Surrogate-model predictions

surrogate r2SCAN+rVV10 run on inverse perovskite Ti3AlN(100)/cubic CaS(100) interface (remark: this method failed a lab check: work of separation) finished: work per unit area to separate the interface into two free surfaces = 1.3 J/m²